Machine-learning estimates for real and hypothetical materials (not simulated directly).

ML-r2SCAN run on LaNiB4 (I4/mmm) finished: reflectance at a wavelength of 650 nm = 48.3 %
ML-r2SCAN+rVV10 shifted to the HSE06 gap run on C6H6As2N4Sn (#15) finished: static index of refraction (electronic only) = 2.02
ML-r2SCAN run on MgRhAl11 (C2/m) finished: reflectance at a wavelength of 550 nm = 77.1 %
ML-HSE06 run on Al2HfO5 (#2) finished: birefringence Δn = 0.047